Estimates, from a fitted model

compound | ML-estimated mean atomic volume [Å³]
Fe0.66Cd0.34Se2 | 21
YH18C6S3Cl3O3 | 12.2
Br3Hg3Na7O5 | 19.5
AlSb0.85Bi0.15 | 29
Al2PdTb6 | 26
PdSe7Ta2 | 22
Cr2Li2O10Te | 12.9
NbH5C3Cl5O | 16.5
Ba6Cl4H2N2S4Tl | 25
Br6Cs2Ge (#150) | 35
Al2F12Mn | 11.8
TbAgSn | 24
BrH11SrC5O7S | 11.0
Bi2CuPdO6 | 13.0
AuClSe | 25
CoCrSe7Tb3 | 22
Zn0.07Ga0.93Sb0.99Te0.01 | 28
GdH5P4SB2O7 | 13.0
As2CuLaMg | 22
AsBaPt | 26
CCs3F3O2S | 23
TaO3 | 12.2
SrSn3PdRh | 22
MgNb2S0.4Se5.6 | 22
GeLa5Zn2 | 30
BrNa3O19TeV6 | 14.7
N9H7Cl2Mo | 11.8
EuMoHO5 | 12.8
Ge6Mg6Sm | 20
AsCrO3 (#62) | 11.3
GeKS4Sm | 26
Cl12Ir2Pt5 | 23